# Neural-network predictions for materials that may not exist

[ML-HSE06] SNAS (Sr₃Al₃NbSi₂O₁₄): electronic permittivity = 2.99
[ML-HSE06] Mg₃Zn₃Cr₄Se₂O₂₂ in P1̄: electronic permittivity = 3.97
[ML-HSE06, on the structure from r2SCANh] ScB₃O₆ in P6₃/m: electronic permittivity in HSE06 = 2.59
[ML-r2SCAN+U and HSE06] MgCuSi₂O₆ in C2/c: electronic permittivity = 2.93
[ML-HSE06] KBaBe₂(BO₃)₂F in P3̄1c: electronic permittivity = 2.57
[ML-r²SCAN] Pr2Al4MoO12 in R-3: electronic permittivity = 4.32
[ML-r²SCAN] ZnAlBSe2S2 in C2: electronic permittivity = 5.83
[ML-r2SCAN and r2SCAN+rVV10] C₈H₆BCl₂N in P1̄: electronic permittivity = 3.15